formula; symmetry; system; theory; VBM depth below vacuum [eV]
La2GeNbO3N3; P21; (100) surface; ML-r2SCAN; 5.16